In place of calculations or measurements, all entries below give a machine-learned model's estimate of what the named method would yield. Some random noise has been added.

In ML-HSE, the complex binding energy (positive = bound) for neutral pair from neutral constituents associated with Hf on Be's site next to S on O's site in wurtzite BeO (P63mc) is -0.62 eV.
ML-HSE binding energy (positive if they attract) (between neutral defects) for the beryllium–nickel complex ($\mathrm{Be_{Al}}$–$\mathrm{Ni_{i}}$) in zinc-blende aluminum arsenide: 1.8 eV.
This section concerns a fluorine–platinum defect pair (F_O–Pt_i) in anatase TiO2 (I4_1/amd), whose pairing energy (positive if bound) for neutral defects in ML-HSE is 0.02 eV.
Estimated binding energy (positive if they attract) (between neutral defects) for Bi on Si's site next to Cl on C's site in 4H-SiC (P63mc) (ML-HSE): 0.7 eV.
Question: For a complex of interstitial lithium and antimony at the nitrogen position in h-BN, what is the E_b for neutral pair from neutral constituents (isolated defects minus complex) in ML-HSE? Answer: about 0.32 eV.
Next is a palladium-on-germanium substitution complexed with an interstitial chlorine atom in quartz-type germanium dioxide, where ML-HSE puts the E_bind (neutral pair from neutral constituents, energy cost of separating the pair) at 2.98 eV.
The ML-HSE data give the binding energy (positive if they attract) (between neutral defects) for the Re-Ti pair (Re_Hf–Ti_i) in monoclinic hafnium oxide as 5.26 eV.
ML-HSE | a complex of Y replacing Ti and the Ni interstitial in anatase titania (I4₁/amd, tetragonal) | pair binding energy (neutral pair from neutral constituents, positive means attraction) | 3.7 eV
According to ML-HSE, the binding energy (positive if they attract) (between neutral defects) for a Na–P defect pair (NaTi–PTi) in rutile TiO2 equals 4.12 eV.
In this work, the binding energy (drop in energy from two distant neutral defects to one neutral pair) for a single B adatom and an added Pd atom on top of the layer on neighbouring sites in WSe2 monolayer at the ML-HSE level is 0.8 eV.
ML-HSE predicts the binding energy (positive if they attract) (between neutral defects) for P at the Te position adjacent to Cl at the Te position (PTe–ClTe) in ZnTe to be 1.9 eV.
For the binding energy (positive if they attract) (between neutral defects) of the Cl-H pair (Cl(i)–H(O)) in quartz-type GeO2, ML-HSE yields 3.1 eV.
For reference, the ML-HSE E_bind for neutral defects (positive if bound) for Br on O's site next to Pd on Ge's site in rutile GeO2 (P42/mnm) is 3.4 eV.
Here the association energy (positive if bound) for neutral pair from neutral constituents for Br on C's site next to interstitial F in 3C-SiC (F-43m) is given by ML-HSE as about 2.6 eV.
For Te on O's site next to interstitial Pd in β-Ga2O3 (C2/m), the ML-HSE E$_{b}$ for neutral pair from neutral constituents (energy cost of separating the pair) is -0.7 eV.
ML-HSE puts the binding energy (positive if they attract) (between neutral defects) for a defect pair of the zirconium interstitial and the hydrogen interstitial in CdTe at 2.07 eV.
Entry for a N_{i}-Hf_{i} pair in monoclinic HfO2 (P2_1/c, #14): ML-HSE binding energy (positive if they attract) (between neutral defects) = 4.5 eV.
